| crystal | symmetry | case | method | remark | result |
|---|---|---|---|---|---|
| TaNi on amorphous Al2O3, with 4.5 O/nm² at the interface | - | - | ML-r²SCAN | a learned potential made the glass; this method failed a lab check | effective work function 4.36 eV |
| a-Al0.39Zr0.35Si0.26O1.182N0.415 | - | - | ML-r2SCAN+rVV10 | a learned potential made the glass | Young's modulus 142 GPa |
| LaIrSi | P-6m2, hexagonal | - | ML-r²SCAN | - | bulk modulus 116 GPa |
| LaGe on a GaAs(100) substrate | - | - | ML-r²SCAN | - | interface energy -0.64 J/m² |
| FeAsP | P2_1/c, monoclinic | - | ML-r²SCAN | without LO-TO splitting | highest zone-center phonon 443 cm⁻¹ |
| Ni7PdSi8 | P-1, triclinic | (-111) surface | ML-RPBE | - | adsorption energy of N by RPBE -0.27 eV |
| Ag3B5O9 | P2_12_12_1, orthorhombic | (101) surface, from the bulk band edges | ML-r²SCAN | - | ionization energy 5.99 eV |
| SrCo2Ni2Sb5 | I4/mmm, tetragonal | (301) surface | ML-r²SCAN | - | work function 4.13 eV |